Estimates, from a fitted model

Columns: ML-estimated band gap [electronvolts]; ML-estimated Young modulus [GPa]; ML-estimated volume per atom [Å³]; ML-estimated heat of formation [eV per atom]
sodium iron rhodium oxide NaFe2Rh3O8 1.4, 150, 10.81, -1.4
strontium lead sulfide Sr0.5Pb0.5S 1.9, 74, 26.9, -1.5
strontium iron tungsten oxide Sr3Fe2WO9 2.1, 170, 12.29, -2.6
InNdOSe2 1.7, 75, 22.0, -1.9
Ag2F2O6Se2Te [Cmce] 3.3, 35, 14.77, -1.0
titanium tin potassium sulfide Ti0.3Sn0.7KS2 1.7, 39, 26.3, -1.1
zinc manganese arsenide Zn0.64Mn0.36As2 0.9, 90, 20.6, -0.23
Ba0.7Eu0.3Cu2GeS4 2.3, 72, 21.2, -1.0
niobium thallium copper selenide NbTl2Cu2Se4 [P4_2/mcm] 1.7, 37, 25.0, -0.52
Ni0.86Co0.11Bi0.9405La0.0495As1.02O5 2.9, 100, 13.00, -1.4
K2BaSi2S6 3.9, 32, 26.4, -1.5
lanthanum aluminum arsenide La0.92Al0.08As 0.50, 90, 28.2, -1.6
BiLiSTe 0.32, 41, 25.3, -0.66
Sn0.28Te0.2Pb0.72Se0.8 0.11, 64, 29.3, -0.45
potassium cesium yttrium oxide KCs2YO3 3.7, 40, 22.9, -2.3
CdH4C2IGa0.01N4.99 [P2_1/c] 3.5, 21, 13.95, -0.05